Estimated by a model fitted to DFT

With ML-predicted r²SCAN+rVV10, we obtain for α-Al(111) on top of palmierite-type Ba3V2O8(0001) (remark: this method failed a lab check: work of separation) a work per unit area to separate the interface into two free surfaces of 0.31 J m-2.